# Predictions of a model fitted to DFT for possibly hypothetical materials (not simulated directly)

Within ML-HSE06, ordered spinel Li2NiGe3O8 is found to have a high-frequency dielectric constant ε∞ of 3.4.
a Mo2N/β-Ga2O3(100) stack was studied in ML-r²SCAN with HSE06 band edges (remark: this method failed a lab check), where its n-SBH equals 0.5 eV.
Within ML-r²SCAN+rVV10, orthorhombic Al3Cl7 (space group #33) is found to have an electron band mass of 2.6 m0.
Within ML-r2SCAN, rhodium in nickel at 800 K is found to have a grain boundary segregation free energy of -0.2 eV.
Within ML-r²SCAN+rVV10, HfS2 monolayer contacted by PtTe2 is found to have a work of adhesion W_adh for rigid separation of 0.3 J/m².
Within ML-r2SCAN, orthorhombic ordered K2ZnSi0.5Ge0.5 (space group #38) is found to have an effective hole mass of 1.1 m0.
Within ML-r²SCAN, quasi-harmonic to first order, CdZn2SiAs2S2 (space group P-4m2) is found to have an average linear CTE at room temperature (r2SCAN) of 7 ppm/K.
a film of largely disordered PbRu on a-HfO2, with 4.5 O/nm² at the interface was studied in ML-r2SCAN (remark: a learned potential made the glass), where its work of adhesion Wad for rigid separation equals 2.0 J/m².
The (310) surface of orthorhombic Nb2SbS10 (space group #18) was studied in ML-r²SCAN+rVV10, where its ionisation energy equals 5.3 eV.
a film of Mg3Tc on a-Al2O3 was studied in ML-r2SCAN (remark: a learned potential made the glass), where its work of adhesion Wad for rigid separation equals 1.6 J/m².
Within ML-r2SCAN, NaLiTmF5 (space group P21/c) (at 300 K) is found to have an isotope-pure lattice thermal conductivity (LTC) of 2.5 W/m·K.
Within ML-HSE06+SOC, In0.5625Al0.25Ga0.1875As/Hg0.0625Mg0.9375S0.6875Te0.3125 (substrate: InP(001)) (remark: this method failed a lab check) is found to have a CBO (second layer − the first layer) of 0.7 eV.
Within ML-r²SCAN+rVV10, RbK2ErCl6 (space group C2/c) is found to have an E_f of -2.5 eV atom⁻¹.
Within ML-r²SCAN+rVV10, Rb2Li2NpSe4 (space group C2/m) is found to have an E_f of -1.6 eV atom⁻¹.
Within ML-r²SCAN+rVV10 with HSE06 band edges, Cr(110) deposited on SrHfO3(001) is found to have an n-SBH of 1.3 eV.
An O vacancy in orthorhombic HfSnO4 (space group #65) was studied in ML-DD-RSH-CAM (remark: further charges may be stable), where its acceptor ionization energy (−/0) equals 5.3 eV.
amorphous HfO2-Nb2O5-Al2O3 (molar ratio 94.7:4.2:1.1) was studied in ML-r²SCAN with HSE06's shift (remark: a learned potential made the glass; this method failed a lab check), where its predicted E_Tauc equals 4.6 eV.
tetragonal IrAsO4 (space group #109) was studied in ML-r2SCAN, where its shear elastic modulus equals 100 GPa.
a LaZn/H-terminated diamond(111) stack was studied in ML-r2SCAN, where its interfacial energy σ equals -0.2 J/m².
Within ML-r²SCAN+U, trigonal KSnIO6 (space group #149) is found to have an E_f of -1.2 eV atom⁻¹.
Within ML-HSE06+SOC, InP0.375As0.625/In0.5Al0.3125Ga0.1875As (substrate: InP(001)) (remark: this method failed a lab check) is found to have a VBO (first layer − the second layer) of 0.1 eV.
tetragonal ordered CsSrSb0.5P0.5 (space group #99) was studied in ML-r²SCAN+rVV10, where its bulk elastic modulus equals 19 GPa.
Im-3m Na(110) on R-3m Bi2Te2S(0001) was studied in ML-r²SCAN+rVV10 (remark: this method failed a lab check), where its interfacial work of separation equals 0.7 J/m².
The (01-11) surface of trigonal SrNbVO6 (space group #143) was studied in ML-r2SCAN, where its surface energy equals 0.6 J/m².